Surrogate-model predictions

When the Li2SiO3(100) (lithium metasilicate structure)–Cu(001) interface is calculated with ML-r²SCAN+rVV10 (remark: this method failed a lab check: a work of adhesion's change between two substrates), the work of separation is 0.52 J m-2.
We ran ML-r²SCAN+rVV10 on a rhombohedral MoS2(0001)/cubic Li3Sb(111) stack and found that its work of separation is 0.54 J m-2.
We ran ML-r²SCAN+rVV10 on P63/mmc Ta4AlC3(0001) on Fm-3m Ni(111) and found that its work of separation is 5.24 J m-2.
We ran ML-r²SCAN+rVV10 on a tetragonal MgF2(110)/trigonal La2O3(0001) stack and found that its work of separation is 1.14 J m-2.